# A fitted model's guesses for materials that may not exist (not simulated directly)

We ran ML-r²SCAN+U on the neutral point defect V(Au) in rhombohedral TiZrAu₂O₅ in R-3m, #166 (Au-rich) and found that its ΔM_net is 0.65 Bohr magnetons.